These calculated values have been blurred a little, so none is exact.

If you need the energy difference ΔE for Si-site substitution in the first Si atomic layer, measured from the main interface site for Bi incorporated on Ge or Si sites at the boundary between the Si0.5Ge0.5 layer and the underlying Si(110) (1.19 x 10^14 cm^-2) (remark: the alloy is an ordered stand-in), approximate r2SCAN gives about 0.02 eV.
For reference, the approximate r2SCAN energy change on moving the dopant from the main interface site to the Si site in the sixth atomic layer on the Si0.75Ge0.25 side for substitutional Sb on Ge or Si sites at the Si/Si0.75Ge0.25(001) heterointerface (1.66 x 10^14 cm^-2) (remark: the alloy is an ordered stand-in) is 0.03 eV.
The approximate HSE06 value of the energy at the Ga site in the second atomic layer of Al0.25Ga0.75N relative to the main interface site for Sc replacing Al or Ga at the interface of Al0.25Ga0.75N grown on GaN(0001) (2.85 x 10^14 cm^-2) is 0.0 eV.
Estimated relative energy (Ge site in bulk-like Si0.75Ge0.25 vs. main interface site) for S in place of Ge or Si at the interface of Si0.75Ge0.25 on Si(110) (1.19×10¹⁴ per cm²) (remark: the alloy is an ordered stand-in) (approximate HSE06): 0.07 eV.
